compound; symmetry; functional; max. phonon frequency [cm⁻¹]
Se₄Sr₅Te; Pm; ML-r2SCAN+rVV10; 196
Cs2Rb5Gd3Se8; Imm2; ML-r2SCAN+rVV10; 205